compound	symmetry	theory	remark	result
amorphous Hf96Sr4 oxynitride with 11% N	-	ML-r2SCAN+rVV10	a learned potential made the glass	mass density ρ$_m$ 9.44 g cm⁻³
SnAgBaNaTe$_4$	I$\bar{4}$	ML-HSE	-	predicted E$_g$ 1.08 eV